Learned estimates of DFT results for real and hypothetical materials.

ML-r2SCAN+rVV10 with HSE06 band edges run on I4/mmm Na3PaF8(110)/P6_3mc GaN(10-10) heterointerface, lattice match 2 finished: VBM of Na3PaF8 relative to GaN = -4.3 eV
ML-r2SCAN+rVV10 with HSE06 band edges run on Pm-3m Rb3AuO(110) on P3221 SiO2(10-10), fit 3 finished: VBM of Rb3AuO relative to SiO2 = 5.0 eV
ML-r2SCAN+rVV10 with HSE06 band edges run on Pca2_1 Bi2MoO6(120)/P2_1/c TaON(100) heterointerface finished: VBM of Bi2MoO6 relative to TaON = -0.5 eV
ML-r2SCAN+rVV10 with HSE06 band edges run on Pmc2_1 AlInN2(100) [wurtzite (11-20)]/I-42d AgInTe2(001) heterointerface finished: VBM of AlInN2 relative to AgInTe2 = -1.3 eV
ML-r2SCAN+rVV10 with HSE06 band edges run on C2/c Y2SiO5(10-1)/Fm-3m CaS(100) heterointerface, lattice match 2 finished: VBM of Y2SiO5 relative to CaS = -2.2 eV
ML-r2SCAN+rVV10 with HSE06 band edges run on Fm-3m NaCl(100)/F-43m ZnS(100) heterointerface finished: VBM of NaCl relative to ZnS = -2.5 eV
ML-r2SCAN+rVV10 with HSE06 band edges run on Fm-3m Mg2Si(111)/Fm-3m LiF(100) heterointerface finished: VBM of Mg2Si relative to LiF = 7.0 eV
ML-r2SCAN+rVV10 with HSE06 band edges run on Fd-3m Si(111)/P6_3/mmc YCuO2(10-10) heterointerface finished: VBM of Si relative to YCuO2 = 1.7 eV
ML-r2SCAN+rVV10 with HSE06 band edges run on F-43m CdSe(110)/Cc Cu2SiSe3(010) heterointerface finished: VBM of CdSe relative to Cu2SiSe3 = -0.8 eV
ML-r2SCAN+rVV10 with HSE06 band edges run on P6_3mc CdS(10-10)/Pnma Sb2S3(100) heterointerface finished: VBM of CdS relative to Sb2S3 = -0.4 eV
ML-r2SCAN+rVV10 with HSE06 band edges run on Fm-3m GeTe(100)/Pbam PbZrO3(001) heterointerface finished: VBM of GeTe relative to PbZrO3 = 2.8 eV
ML-r2SCAN+rVV10 with HSE06 band edges run on Pnnm RuAs2(010) on P63mc AlN(11-20) finished: VBM of RuAs2 relative to AlN = 1.9 eV
ML-r2SCAN+rVV10 with HSE06 band edges run on Pnnm OsP2(101) on I41/a BaWO4(001) finished: VBM of OsP2 relative to BaWO4 = 3.9 eV
ML-r2SCAN+rVV10 with HSE06 band edges run on Fm-3m MgO(100) on P21/c Bi2O3(010) finished: VBM of MgO relative to Bi2O3 = -0.4 eV
ML-r2SCAN+rVV10 with HSE06 band edges run on P-3m1 Nd2O2Se(0001)/Imma MgB7(001) heterointerface (remark: 4f levels left out) finished: VBM of Nd2O2Se relative to MgB7 = -0.7 eV
ML-r2SCAN+rVV10 with HSE06 band edges run on P2/c LuTaO4(010) on Fd-3m Si(100) finished: VBM of LuTaO4 relative to Si = -4.4 eV
ML-r2SCAN+rVV10 with HSE06 band edges run on P-4m2 CdZnTe2(100) [zincblende (110)] on R-3 CaGeF6(11-20) finished: VBM of CdZnTe2 relative to CaGeF6 = 6.2 eV
ML-r2SCAN+rVV10 with HSE06 band edges run on R-3m Bi2Te2Se(0001)/Pca2_1 HfO2(100) heterointerface finished: VBM of Bi2Te2Se relative to HfO2 = 3.0 eV
ML-r2SCAN+rVV10 with HSE06 band edges run on Fd-3m Si(110)/Ibam SiSe2(010) heterointerface finished: VBM of Si relative to SiSe2 = 1.3 eV
ML-r2SCAN+rVV10 with HSE06 band edges run on P2_12_12_1 GeF2(011)/Pnma La2TiO5(001) heterointerface finished: VBM of GeF2 relative to La2TiO5 = 0.7 eV
ML-r2SCAN+rVV10 with HSE06 band edges run on Fm-3m AgBr(100) on Cmcm InVO4(010) finished: VBM of AgBr relative to InVO4 = 2.5 eV
ML-r2SCAN+rVV10 with HSE06 band edges run on I-4 Cu2ZnSnS4(100) on P-4m2 Si3Ge(112) [diamond structure (110)] finished: VBM of Cu2ZnSnS4 relative to Si3Ge = -0.5 eV
ML-r2SCAN+rVV10 with HSE06 band edges run on Pn-3m SiC2N4(100)/P2_1/c SrBiO3(10-1) heterointerface finished: VBM of SiC2N4 relative to SrBiO3 = -1.4 eV
ML-r2SCAN+rVV10 with HSE06 band edges run on Pnma BaBr2(101)/Fm-3m ZrO2(111) heterointerface finished: VBM of BaBr2 relative to ZrO2 = 0.5 eV
ML-r2SCAN+rVV10 with HSE06 band edges run on P-3m1 ThCu2P2(0001) on P63/mmc MoS2(0001) finished: VBM of ThCu2P2 relative to MoS2 = 0.8 eV
ML-r2SCAN+rVV10 with HSE06 band edges run on F-43m HfPdSn(110) on P42/mmc PtS(112), fit 2 finished: VBM of HfPdSn relative to PtS = 0.6 eV
ML-r2SCAN+rVV10 with HSE06 band edges run on F-43m CdSe(110) on Fm-3m CaTe(100) finished: VBM of CdSe relative to CaTe = -0.6 eV
ML-r2SCAN+rVV10 with HSE06 band edges run on P2_12_12_1 KAs(001)/P4_2/nmc HfO2(100) heterointerface, lattice match 2 finished: VBM of KAs relative to HfO2 = 3.7 eV
ML-r2SCAN+rVV10 with HSE06 band edges run on R-3m Sr2NBr(10-14) on I4/mmm Sr2TiO4(001) finished: VBM of Sr2NBr relative to Sr2TiO4 = 1.8 eV
ML-r2SCAN+rVV10 with HSE06 band edges run on P4_2/mbc PdSe(001)/Fm-3m CaS(100) heterointerface finished: VBM of PdSe relative to CaS = 0.8 eV
ML-r2SCAN+rVV10 with HSE06 band edges run on Pbca HfO2(010)/P-31m CaSb2O6(10-12) heterointerface, lattice match 2 finished: VBM of HfO2 relative to CaSb2O6 = 0.4 eV
ML-r2SCAN+rVV10 with HSE06 band edges run on Fm-3m BaF2(110)/Fm-3m RbBr(110) heterointerface finished: VBM of BaF2 relative to RbBr = -2.6 eV